Output of a DFT surrogate for materials that may not exist (not calculations).

ML-r2SCAN gives the GdB₂/CdS(0001̄) contact an energy per unit interface area of -1.4 J m⁻².
ML-r2SCAN predicts that the ZrB₁₂/AlGaN₂(0001̄) contact has an energy per unit interface area of 0.4 J m⁻².
ML-r2SCAN predicts that the ReB₂/β-Ga₂O₃(2̄01) contact has an energy per unit interface area of 1.1 J m⁻².
ML-r2SCAN gives RhSn on Si(001), with segregated Ca an energy per unit interface area of 0.1 J m⁻².
ML-r2SCAN predicts that the AuCu/AlGaN₂(101̄0) contact has an energy per unit interface area of 1.8 J m⁻².
ML-r2SCAN gives Sc3Si5 on BAs(001) an energy per unit interface area of 0.4 J m⁻².
ML-r2SCAN gives Ba on GaN(000-1) an energy per unit interface area of 0.8 J m⁻².
ML-r2SCAN gives the CuGa₂/InGaP₂(110) contact an energy per unit interface area of 0.6 J m⁻².
ML-r2SCAN gives the HfSi/In₂AsP(001) contact an energy per unit interface area of 0.6 J m⁻².
ML-r2SCAN predicts that ZrGe2 on c-BN(001) has an energy per unit interface area of 2.7 J m⁻².
ML-r2SCAN gives the NiSi/InP(110) contact an energy per unit interface area of 1.2 J m⁻².
ML-r2SCAN gives NbAu2 on Si(111) an energy per unit interface area of 0.8 J m⁻².